Rough figures, taken from calculations and perturbed at random.

Approximate r2SCAN+rVV10 with HSE06 band edges puts the valence-band offset (bottom layer minus the top layer) for a MoO3/MoSe2 heterobilayer (remark: unreliable, as it has next to no gap; this method failed a lab check: barrier for holes) at 2.16 eV.
Approximate r2SCAN+rVV10 with HSE06 band edges predicts the valence-band offset (bottom layer minus the top layer) for GaSe on Bi2Te3 (remark: this method failed a lab check: barrier for holes) to be about 0.9 eV.
Property: valence-band offset (bottom layer minus the top layer); system: a SnSe2/Bi2Te3 heterobilayer (remark: this method failed a lab check: barrier for holes); approximate r2SCAN+rVV10 with HSE06 band edges value: 0.96 eV.
Within approximate r2SCAN+rVV10 with HSE06 band edges, the valence-band offset (bottom layer minus the top layer) for a PdS2/ZrS2 heterobilayer (remark: this method failed a lab check: barrier for holes) comes to about -0.7 eV.
In the approximate r2SCAN+rVV10 with HSE06 band edges description of a PtTe2/HfS2 heterobilayer (remark: unreliable, as it has next to no gap; this method failed a lab check: barrier for holes), the valence-band offset (bottom layer minus the top layer) is -2.07 eV.
Modelling a GaS/Sb2Te2Se heterobilayer (remark: this method failed a lab check: barrier for holes) with approximate r2SCAN+rVV10 with HSE06 band edges, one finds that the valence-band offset (bottom layer minus the top layer) is about 1.84 eV.
Going by approximate r2SCAN+rVV10 with HSE06 band edges, the valence-band offset (bottom layer minus the top layer) for an In2Se3-oct/GeS heterobilayer (remark: unreliable, as it has next to no gap; this method failed a lab check: barrier for holes) should be 1.03 eV.
Approximate r2SCAN+rVV10 with HSE06 band edges puts the valence-band offset (bottom layer minus the top layer) for an In2Se3-oct/GaSe heterobilayer (remark: this method failed a lab check: barrier for holes) at about 0.2 eV.
For the valence-band offset (bottom layer minus the top layer) of a BiOCl/WS2 heterobilayer (remark: this method failed a lab check: barrier for holes), approximate r2SCAN+rVV10 with HSE06 band edges yields about 2.37 eV.
The approximate r2SCAN+rVV10 with HSE06 band edges value of the valence-band offset (bottom layer minus the top layer) for Mo0.5W0.5Te2 on PtTe2 (remark: this method failed a lab check: barrier for holes) is 0.33 eV.
For an YOI/PbFI heterobilayer (remark: this method failed a lab check: barrier for holes), the valence-band offset (bottom layer minus the top layer) at the approximate r2SCAN+rVV10 with HSE06 band edges level of theory is -0.1 eV.
